Estimated by a model fitted to DFT

- wurtzite GaN [P63mc], P substituting for Ga immediately neighbouring the Zr-on-Ga substitution: ML-predicted HSE06 binding energy (positive if they attract) (between neutral defects) 0.64 eV